Surrogate-model predictions

tetragonal InGaAs2(112) [zincblende (110)]/rhombohedral LiCoO2(10-14) by ML-estimated r2SCAN+rVV10 -> work of separation per unit area 0.93 J/m^2
Pbcn FeAl3Si2(100) on Pmmn Ag3Sn(021) by ML-estimated r2SCAN+rVV10 -> work of separation per unit area 1.8 J/m^2
cubic FeNi3(111)/monoclinic BiSe2(100) by ML-estimated r2SCAN+rVV10 (remark: this method failed a lab check: work of separation) -> work of separation per unit area 2.35 J/m^2
face-centered cubic Rh(110)/orthorhombic Li2PdO2(001) by ML-estimated r2SCAN+rVV10 (remark: this method failed a lab check: work of separation) -> work of separation per unit area 1.64 J/m^2